amorphous Hf–Ta–Zr–Al–O (16.3 at.% Hf, 7.5 at.% Ta, 5.9 at.% Zr, 2.9 at.% Al and 67.4 at.% O) was studied in ML-r2SCAN+rVV10 (remark: a learned potential made the glass), where its density equals 8.0 g/cm³.

amorphous Ni69Al26Ti5 was studied in ML-DFT (r2SCAN) (remark: a learned potential made the glass), where its density equals 7.2 g/cm³.

Within ML-DFT (r2SCAN), amorphous CoHfSi (atomic ratio Co:Hf:Si = 70:14:16) (remark: a learned potential made the glass) is found to have a density of 9.6 g/cm³.

Within ML-r2SCAN+rVV10, amorphous Mg–Bi–La–Nb–O (18.1 at.% Mg, 12.6 at.% Bi, 7.6 at.% La, 3.8 at.% Nb and 57.9 at.% O) (remark: a learned potential made the glass) is found to have a density of 6.1 g/cm³.

Within ML-r2SCAN+rVV10, amorphous Sb35Ge5Te60 (remark: a learned potential made the glass) is found to have a density of 5.8 g/cm³.

amorphous Si–Hf–Ge–O (12.3 at.% Si, 11.7 at.% Hf, 9.3 at.% Ge and 66.7 at.% O) was studied in ML-r2SCAN+rVV10 (remark: a learned potential made the glass), where its density equals 4.9 g/cm³.

Within ML-r2SCAN+rVV10, amorphous AgAsSe (atomic ratio Ag:As:Se = 3:42:55) (remark: a learned potential made the glass) is found to have a density of 4.6 g/cm³.

Within ML-r2SCAN+rVV10, amorphous AgGeTe (atomic ratio Ag:Ge:Te = 40:34:26) (remark: a learned potential made the glass) is found to have a density of 7.1 g/cm³.